Nb3Au on InP(100)
functional: ML-r2SCAN
interfacial energy σ: -0.05 J m-2

Fe3Ge on ZnO(0001)
functional: ML-r2SCAN
interfacial energy σ: 2.13 J m-2

Ni2In3 on AlSb(110)
functional: ML-r2SCAN
interfacial energy σ: 0.77 J m-2

HfGa3 on ZnO(0001)
functional: ML-r2SCAN
interfacial energy σ: -2.27 J m-2

Er3Si5 on diamond(110)
functional: ML-r2SCAN
interfacial energy σ: 3.59 J m-2

ZrZn2 on diamond(001)
functional: ML-r2SCAN
interfacial energy σ: 3.27 J m-2

Hf2Pd on 3C-SiC(110)
functional: ML-r2SCAN
interfacial energy σ: 1.33 J m-2

Sr5Ge3 on 4H-SiC(000-1)
functional: ML-r2SCAN
interfacial energy σ: 1.64 J m-2

NbNi3 on AlN(000-1)
functional: ML-r2SCAN
interfacial energy σ: 2.45 J m-2

HfRh3 on GaAs(110)
functional: ML-r2SCAN
interfacial energy σ: 0.37 J m-2

Ni2In3 on N-terminated diamond(100)
functional: ML-r2SCAN
interfacial energy σ: 3.74 J m-2

TiRu on Si(001), with segregated Er
functional: ML-r2SCAN
interfacial energy σ: 0.63 J m-2

Ni on AlN(0001)
functional: ML-r2SCAN
interfacial energy σ: 2.54 J m-2

Ti3Pt5 on GaN(000-1)
functional: ML-r2SCAN
interfacial energy σ: 1.50 J m-2

Ti3Au on CdSe(000-1)
functional: ML-r2SCAN
interfacial energy σ: -0.22 J m-2

HfGa2 on Ga2AsP(110)
functional: ML-r2SCAN
interfacial energy σ: 0.93 J m-2